the InₓGa₁₋ₓAs (x = 0.8125)/In₀.₁₈₇₅Al₀.₀₆₂₅Ga₀.₇₅As₀.₇₅Sb₀.₂₅ heterojunction, (110) orientation, at the in-plane lattice constant of GaSb was studied in ML-HSE06 with spin–orbit coupling (remark: this method failed a lab check), where its hole barrier from the first layer into the second equals -0.3 eV.